Rough figures, taken from calculations and perturbed at random

compound & system & method & +1/0 level relative to the VBM [eV] \\
\hline
monoclinic HfO2 & nearest-neighbour configuration of a single Cu interstitial and a single Al atom replacing Hf & approximate HSE06 & 2.72 \\